amorphous Si65Al29Sc6 oxynitride with 10% N | an ML model of a learned potential | mass per unit volume 2.5 g/cm³